crystal & symmetry & method & result \\
\hline
Ga2Ni2S5 & P-3m1, No. 164 & ML-r²SCAN+rVV10 & elastic modulus c44 16.8 GPa \\
IrP3Si & Pnma, No. 62 & ML-r²SCAN shifted to the HSE06 gap & predicted absorption onset energy minus bandgap 0.724 eV \\